Machine-learning estimates, not calculations

## InGaZnO4 (P2/m), Ag on Zn's site next to Ge on In's site, an ordered alloy
ML-HSE06 results
energy lowering upon pairing, Ag_Zn(0) + Ge_In(+1) → Ag_Zn–Ge_In(+1): 0.2 eV

## cassiterite (SnO2), complex of a vacancy on the Sn site and interstitial Li
ML-HSE06 results
neutral complex dissociation energy: 2.81 eV

## HfSiO4 (I41/amd), Ag on the Hf site paired with substitutional Al on the Si sublattice
ML-predicted HSE06 results
binding energy (positive if they attract) (Ag_Hf(-2) + Al_Si(-1) → Ag_Hf–Al_Si(-3)): -0.39 eV

## zinc-blende GaP, Ag on Ga's site next to F on P's site
ML-HSE06 results
binding energy (positive if they attract) (Ag_Ga(-2) + F_P(0) → Ag_Ga–F_P(-2)): 1.1 eV